Surrogate-model predictions

estimated r2SCAN gives mobile interstitial C [0] in AlN (wurtzite) a migration barrier of 1.84 eV.
surrogate HSE06 predicts that gallium substituting for germanium paired with interstitial carbon in germanium (remark: shallow levels aren't counted) has a ε(0/-1) referenced to the valence band edge of 0.49 eV.
surrogate HSE06 predicts that the C_i defect with F at a site normally held by As as its nearest neighbour in zinc-blende GaAs [F-43m] has a neutral complex dissociation energy of 2.04 eV.
ML-HSE06 predicts that interstitially diffusing Au with charge +1 in ZrO2 (monoclinic) has a diffusion barrier of 2.29 eV.